# Approximate values from a learned model

We ran ML-r2SCAN+rVV10 on Ca4SiPd2 (I-42d, No. 122) and found that its elastic constant C66 is 18.6 GPa.